Estimates, from a fitted model

compound | ML-estimated fundamental band gap [electron volts]
Sn$_{0.98}$Na$_{0.02}$O, 1.31
Pd$_{2}$Rb$_{2}$IBr$_{5}$, 1.67
Rb2Zn0.95Pb0.05O2, 3.11
Tl3SbSe3, 1.26
Bi$_{2}$Se$_{2}$AuCl$_{4}$Br, 1.47
Mg$_{0.6}$Ni$_{0.4}$O, 3.91
SbC$_{2}$S$_{3}$NCl$_{8}$, 3.02
Rb$_{3}$Nb$_{3}$Ge$_{0.42}$Si$_{1.58}$O$_{13}$ (space group No. 189), 3.77
Cd$_{0.375}$Ba$_{0.375}$In$_{2.1}$Ag$_{0.2}$Te$_{4}$, 0.85
IrH6BF4N3, 3.14
AuZrKS$_{3}$, 1.83
Ba$_{1.2}$Sr$_{1.8}$SiO$_{5}$, 5.66
Ga$_{5}$Nd$_{6}$La$_{3}$O$_{21}$, 4.63
AuZrF$_{6}$, 2.47
Rb$_{5}$Te$_{5}$S$_{12}$ (space group No. 81), 1.97
Zr$_{6}$Nd$_{3}$N$_{11}$, 1.64